compound, functional, work of separation without relaxation [J/m²]
Cu₃Au(111)/PdSe₂ monolayer, ML-r2SCAN+rVV10, 1.46
Ti(101̄0)/MoSe₂ monolayer, ML-r2SCAN+rVV10, 2.79
Sb(011̄2)/MoSSe monolayer (Se side down), ML-r2SCAN+rVV10, 0.36
Sb(0001)/SnSe monolayer, ML-r2SCAN+rVV10, 0.37
monolayer h-BN on RhTe2, ML-r2SCAN+rVV10, 0.25
WSi₂(110)/PtS₂ monolayer, ML-r2SCAN+rVV10, 1.43
1T-TaS₂/WSi₂N₄ monolayer, ML-r2SCAN+rVV10, 0.32
monolayer SnSe on graphite, ML-r2SCAN+rVV10, 0.35
TiSe₂/SnSe monolayer, ML-r2SCAN+rVV10, 0.38
AuIn₂(111)/WSe₂ monolayer, ML-r2SCAN+rVV10, 0.39
Mo(110)/phosphorene monolayer, ML-r2SCAN+rVV10, 4.83
HfN(100)/MoTe₂ monolayer, ML-r2SCAN+rVV10, 1.43
monolayer GaS on Sn(101), ML-r2SCAN+rVV10, 0.27
monolayer WSe2 on Pt3Sn(111), ML-r2SCAN+rVV10, 0.79
Nb(100)/GaS monolayer, ML-r2SCAN+rVV10, 5.94
ZrSiS/MoTe₂ monolayer, ML-r2SCAN+rVV10, 0.32